Rough figures, taken from calculations and perturbed at random

approximate HSE06 predicts that the 1NN complex of substitutional Ta on the Hf site with Si occupying one Hf site in monoclinic HfO2 (remark: some electrons of Si_Hf–Ta_Hf(-2) may be the host's own) has a transition level above valence band (-1/-2) of 4.69 eV. approximate HSE06 predicts that a Ga_i interstitial beside boron on the gallium site in α-GaN (remark: the host may rearrange around B_Ga–Ga_i(-1)) has a 0/-1 level, VBM-referenced of 2.55 eV. approximate HSE06 predicts that a nearest-neighbor pair of yttrium in place of one aluminum atom and magnesium in place of one aluminum atom in corundum (Al2O3) has a position of the 0/-1 level above the VBM of 1.27 eV. approximate HSE06 gives the P_Si-V_Si pair in ZrSiO4 in I41/amd (remark: P_Si–v_Si can rearrange into a lower defect) a ε(0/-3) referenced to the valence band edge of 2.12 eV.